Output of a DFT surrogate for possibly hypothetical materials (not calculations):

Task: estimate the ML-r2SCAN+rVV10 shifted to the HSE06 gap result for triclinic C₁₄H₃₂Cl₈Fe₂S₄O₆ (P1̄, triclinic).
Answer: birefringence at 589 nm 0.068

Q: What does ML-r2SCAN+U shifted to the HSE06 gap give for Sc6Fe2MoW3O24 (P2/c)?
A: The birefringence at 589 nm is 0.097.

Task: estimate the ML-r2SCAN+U shifted to the HSE06 gap result for orthorhombic CrLaO₃.
Answer: birefringence at 589 nm 0.0225

Task: estimate the ML-r2SCAN+rVV10 shifted to the HSE06 gap result for Dy4Te3Se4 (C2/m).
Answer: birefringence at 589 nm 0.70

Task: estimate the ML-r2SCAN shifted to the HSE06 gap result for monoclinic Ag₂F₂₃K₃Mo₄ (P2₁/c, monoclinic).
Answer: birefringence at 589 nm 0.071

Task: estimate the ML-r2SCAN shifted to the HSE06 gap result for Sr6TiZn5WN10 (Pc).
Answer: birefringence at 589 nm 0.31

Q: What does ML-r2SCAN shifted to the HSE06 gap give for Ca2GdIrO6 (C2/m)?
A: The birefringence at 589 nm is 0.74.

Q: What does ML-r2SCAN shifted to the HSE06 gap give for monoclinic Cl₆EuKSr (P2₁/m, monoclinic)?
A: The birefringence at 589 nm is 0.123.

Task: estimate the ML-r2SCAN shifted to the HSE06 gap result for rhombohedral F₆NaRe (R3̄m, rhombohedral).
Answer: birefringence at 589 nm 0.056

Q: What does ML-r2SCAN+rVV10 shifted to the HSE06 gap give for La8H12C8SO2 (Pm)?
A: The birefringence at 589 nm is 0.202.

Task: estimate the ML-r2SCAN shifted to the HSE06 gap+SOC result for tetragonal BrO₄PbTc (P4̄2m, tetragonal).
Answer: birefringence at 589 nm 0.086

Task: estimate the ML-r2SCAN+rVV10 shifted to the HSE06 gap result for CaLa2Po4 (P2/m).
Answer: birefringence at 589 nm 0.48

Task: estimate the ML-r2SCAN shifted to the HSE06 gap result for orthorhombic O₆PbSnTe (Pmn2₁, orthorhombic).
Answer: birefringence at 589 nm 0.032

Q: What does ML-r2SCAN+rVV10 shifted to the HSE06 gap give for triclinic C₉H₁₃Cl₂F₃Al (P1̄, triclinic)?
A: The birefringence at 589 nm is 0.26.

Q: What does ML-r2SCAN+rVV10 shifted to the HSE06 gap give for triclinic C₁₄H₁₄IP₃O₃S (P1̄, triclinic)?
A: The birefringence at 589 nm is 0.26.

Task: estimate the ML-r2SCAN+rVV10 shifted to the HSE06 gap result for tetragonal Cu₂GeMgTe₄ (I4̄, tetragonal).
Answer: birefringence at 589 nm 0.225